Estimates for ideal, clean interfaces

a Bi2O2Te(103)/BaBiO3(10-1) junction was studied in ML-estimated r2SCAN+rVV10, where its work per unit area to separate the interface into two free surfaces equals 1.13 J m⁻².

Fm-3m Pb(100) on Pm-3m Ti3InN(100) was studied in ML-estimated r2SCAN+rVV10, where its work per unit area to separate the interface into two free surfaces equals 1.83 J m⁻².

Within ML-estimated r2SCAN+rVV10, an InGaAs2(001) [zincblende (100)]/ThOSe(001) junction is found to have a work per unit area to separate the interface into two free surfaces of 0.74 J m⁻².

a Sr(10-11)/ScSb(100) junction was studied in ML-estimated r2SCAN+rVV10, where its work per unit area to separate the interface into two free surfaces equals 1.16 J m⁻².

a Sr(0001)/Al(100) junction was studied in ML-estimated r2SCAN+rVV10, where its work per unit area to separate the interface into two free surfaces equals 1.55 J m⁻².

a LaZn(110)/Ca2GeO4(010) junction was studied in ML-estimated r2SCAN+rVV10 (remark: this method failed a lab check: work of separation), where its work per unit area to separate the interface into two free surfaces equals 1.31 J m⁻².

Within ML-estimated r2SCAN+rVV10, a Mg2Ge(110)/CsBr(110) junction is found to have a work per unit area to separate the interface into two free surfaces of 0.54 J m⁻².

Within ML-estimated r2SCAN+rVV10, a MgIn2S4(100)/Ag2ZnSnS4(001) junction is found to have a work per unit area to separate the interface into two free surfaces of 0.52 J m⁻².